Surrogate-model predictions for real and hypothetical materials

[ML-r²SCAN] Y2FeMgGa4 (#38): formation energy = -0.48 eV/atom
[ML-r²SCAN] silver(II) oxide (#139): formation energy = -0.09 eV/atom